S$_4$Te$_5$? ML-estimated band gap is 1.32 eV.
Property summary for monoclinic Sr$_{0.73}$La$_{1.27}$FeAsO$_6$ (C2/m, #12): ML-estimated fundamental gap, 2.29 electron volts.
Si$_{0.82}$Sb$_{0.18}$: ML-estimated energy of formation = -0.03 eV/atom
In In$_2$Na$_2$Se$_6$Si, ML-estimated energy gap is 2.76 electron volts.
The room-temperature ML-estimated Young's modulus of Zr$_{0.8}$W$_{0.2}$C is 454 GPa.
Keep in mind that the ML-estimated resistivity of Pt21B6O2 is 10.0 μΩ cm.
The ML-estimated energy gap of CoCuSbSe$_3$ is of order 0.79 eV.
K$_{1.6}$Na$_{0.4}$Se -> ML-estimated band gap: 2.6 eV
The ML-estimated thermal conductivity k of Ca$_2$F$_2$NNa lies near 2.80 W/(m K).
OK so cubic Cl$_2$O$_7$W$_2$ (space group Fd$\bar{3}$m, #227) has an ML-estimated compression modulus of 28 GPa.
Slide 4: Cu$_{0.45}$Ag$_{0.5}$In$_{0.96}$Sb$_{0.04}$Te$_2$ at a glance
ML-estimated thermal conductivity: 0.55 W/m·K
material=GaAs$_{0.99}$N$_{0.01}$, property=ML-estimated energy gap, value=1.31 eV
Cd$_4$O$_9$Ta$_2$ possesses an ML-estimated incompressibility of 150 gigapascals.
Example 2.3. Cd$_2$Cl$_{10}$MnRb$_4$ has an ML-estimated formation enthalpy of -1.88 eV/atom.
As discussed, the ML-estimated energy of formation of Au$_3$Hf is -0.80 eV/atom.
Properties of CsO$_8$SbSe$_2$
ML-estimated average atomic volume: 18.5 Å³